neodymium monophosphide [Fm-3m] | ML-r2SCAN, quasi-harmonic to first order | mean linear thermal expansion at 300 K by r2SCAN: 9.1 10⁻⁶/K
MnGe2S4 [Fd-3m] | ML-r2SCAN, quasi-harmonic to first order | mean linear thermal expansion at 300 K by r2SCAN: 13.1 10⁻⁶/K
CaHoGe2 [Cmcm] | ML-r²SCAN | mean linear thermal expansion at 300 K: 13.9 ppm/K
CaCu2Pd [Immm] | ML-r²SCAN | mean linear thermal expansion at 300 K: 16.0 ppm/K